Neural-network predictions for materials that may not exist

Within ML-r2SCAN+rVV10, the Os(0001)/YB6(111) interface (remark: this method failed a lab check) is found to have an ideal work of separation (W_sep) of 3.28 J m⁻².
Within ML-r2SCAN+rVV10, a bilayer of Bi3S4 (remark: this method failed a lab check) is found to have an interfacial work of separation of 0.317 J m⁻².
Si3PH6 (space group I213) was studied in ML-r2SCAN0, where its high-frequency dielectric constant equals 2.80.
melt-quenched amorphous C82Si8H5O5 (2.503 g/cm3) was studied in ML-r2SCAN+rVV10 (remark: a learned potential made the glass), where its Young's modulus E equals 278 GPa.